Surrogate-model predictions for known or invented materials (not first-principles results).

non-crystalline Te-As-Se-Si (36 at.% As, 10 at.% Se and 9 at.% Si, balance Te)
functional: ML-r2SCAN+D3
remark: a learned potential made the glass
estimated gap without tail states: 1.2 eV

Ca3Ga2Si3 (Cmcm)
functional: ML-DFT-PBEsol
phonon-limited resistivity at 300 K: 62 μΩ cm